Estimates only: a machine-learned model predicted what each named method would give, and no value below is a calculation or measurement. Some random noise has been added.

The estimated DFT-HSE06 functional places the pair binding energy (neutral pair from neutral constituents, positive if bound) for the bismuth-platinum pair (Bi_N–Pt_i) in h-boron nitride at 2.1 eV.
Estimated pairing energy (neutral defects, isolated defects minus complex) for Re on Al's site next to interstitial Nb in wurtzite AlN (P63mc) (estimated DFT-HSE06): 2.4 eV.
System: a Na–Br defect pair (Na_i–Br_O) in anatase (TiO2); functional: estimated DFT-HSE06; E_bind (energy cost of separating the pair) for neutral defects: -0.2 eV.
The relaxed work of separation (impurity left on the energetically preferred surface) for a layer of CoAl(110) on a substrate of Ta-terminated TaN(10-11) (tungsten carbide type) with 0.44 ML of N sandwiched between them (remark: this method has passed no lab check, and failed one on pairs that react), according to estimated r²SCAN+rVV10, is 3.73 J m⁻².
For the relaxed interfacial work of separation of TiSi<sub>2</sub>(111) (C54 type) coated with Ce(111), with 4.5 atoms of C per square nanometre at the boundary (remark: not checked against measurements), estimated DFT-r2SCAN yields 2.1 J m⁻².
